ML-r²SCAN with hybrid band edges predicts that an a-Ti<sub>0.8</sub>B<sub>0.2</sub>O<sub>1.9</sub>/1L-WSe<sub>2</sub> stack (remark: a learned potential made the glass; this method failed a lab check) has a conduction band step from WSe<sub>2</sub> to Ti<sub>0.8</sub>B<sub>0.2</sub>O<sub>1.9</sub> of -0.26 eV. ML-r²SCAN with hybrid band edges gives an a-In<sub>0.9</sub>Ta<sub>0.1</sub>O<sub>1.16</sub>N<sub>0.29</sub>/1L-WS<sub>2</sub> stack (remark: a learned potential made the glass; this method failed a lab check) a conduction band step from WS<sub>2</sub> to In<sub>0.9</sub>Ta<sub>0.1</sub>O<sub>1.16</sub>N<sub>0.29</sub> of -0.82 eV. ML-r²SCAN with hybrid band edges gives an a-Hf<sub>0.9</sub>Ti<sub>0.1</sub>O<sub>2</sub>/Si stack (remark: a learned potential made the glass; this method failed a lab check) a conduction band step from Si to Hf<sub>0.9</sub>Ti<sub>0.1</sub>O<sub>2</sub> of 1.16 eV. ML-r²SCAN with hybrid band edges gives amorphous B0.7La0.3O1.5 on GaN (remark: a learned potential made the glass; this method failed a lab check) a conduction band step from GaN to B<sub>0.7</sub>La<sub>0.3</sub>O<sub>1.5</sub> of 3.33 eV.